Values estimated by a neural network:

crystal & symmetry & method & vibrational contribution to the free energy at 50 K [meV atom⁻¹] \\
\hline
HfBe$_{2}$GeAs$_{4}$ & I-4 & ML-r²SCAN & 44.4 \\
triple perovskite Ta$_{2}$NiSr$_{3}$O$_{9}$ & - & ML-r²SCAN+U & 58.0 \\
Mg3PtO2(BO3)2 & C2/m & ML-r²SCAN+U & 95.7 \\
Bi2Sn3Te6 & R3m & ML-r²SCAN+rVV10 & 13.2 \\
AgNi$_{2}$Ga$_{2}$LiSe$_{6}$ & P2$_{1}$/c & ML-r²SCAN & 28.5 \\
monoclinic Ni$_{2}$FeScO$_{5}$ & P2$_{1}$/m & ML-r²SCAN+U & 65.4 \\
Ni$_{8}$N & I4/mmm & ML-r²SCAN & 44.7 \\
Zn$_{2}$SiO$_{4}$ & Pbca & ML-r²SCAN & 79.0 \\
Mo$_{2}$TlO$_{2}$I$_{7}$ & Pmmn & ML-r²SCAN+U+rVV10 & 26.2 \\
MoCa$_{2}$ZnN$_{4}$ & Pmn2$_{1}$ & ML-r²SCAN & 66.2 \\
RhPoCl & C2/m & ML-r²SCAN+rVV10 & 27.2 \\
TlAs & Fm-3m & ML-r²SCAN & 11.4 \\
ScAgSrTe$_{3}$ & I-4 & ML-r²SCAN & 17.5 \\
Ag3CrO6 & P-3 & ML-r²SCAN & 58.9 \\
CoCd$_{2}$Te$_{3}$ & Cc & ML-r²SCAN+rVV10 & 19.0 \\
NbTl$_{3}$Se$_{3}$S & Imm2 & ML-r²SCAN+rVV10 & 17.8 \\
SnO & P6$_{3}$mc & ML-r²SCAN+U & 45.3 \\
SnMn$_{3}$O$_{8}$ & R-3m & ML-r²SCAN+U+rVV10 & 79.5 \\
MnIn12CoSn3Sb2 & Cm & ML-r²SCAN & 16.5 \\
Al$_{4}$As$_{2}$Se$_{3}$ & Cmc2$_{1}$ & ML-r²SCAN & 40.8 \\
Sn$_{4}$Cu$_{3}$ZnO$_{12}$ & Im-3 & ML-r²SCAN+U & 64.5 \\
Cu2Ba(VO4)2 & P1 & ML-r²SCAN & 67.7 \\
Ni$_{2}$CaSi$_{2}$ & I4/mmm & ML-r²SCAN & 43.5 \\
Co2(AsO4)Br & P21/m & ML-r²SCAN+U & 61.8 \\